Surrogate-model predictions

At the surrogate r2SCAN+rVV10 level, R-3m Bi(01-12) deposited on R-3m BaNiF6(11-20) (remark: this method failed a lab check: work of separation) shows a work of interfacial separation of 0.89 J/m².
According to surrogate r2SCAN+rVV10, Pm-3m Ti3InN(100) deposited on P6/mmm SrAg5(0001) has a work of interfacial separation of 2.08 J/m².
According to surrogate r2SCAN+rVV10, R-3m LiPb(11-20) on Fm-3m NaH(100) (remark: this method failed a lab check: work of separation) has a work of interfacial separation of 0.44 J/m².
At the surrogate r2SCAN+rVV10 level, P4/mmm NbIr(110) on Fd-3m Ge(110) (remark: this method failed a lab check: work of separation) shows a work of interfacial separation of 3.29 J/m².
At the surrogate r2SCAN+rVV10 level, P-3m1 La2O2S(01-11) deposited on P-3m1 La2O2Se(01-11) shows a work of interfacial separation of 1.45 J/m².
At the surrogate r2SCAN+rVV10 level, R-3m MoB2(10-14) on P6/mmm YSi2(10-11) shows a work of interfacial separation of 2.42 J/m².
At the surrogate r2SCAN+rVV10 level, P-42_1c Pd4S(001) deposited on Pnma GeS(001) (remark: this method failed a lab check: work of separation) shows a work of interfacial separation of 1.88 J/m².
At the surrogate r2SCAN+rVV10 level, R-3 TiNb3O6(10-11) on R-3m SmSI(0001) shows a work of interfacial separation of 0.37 J/m².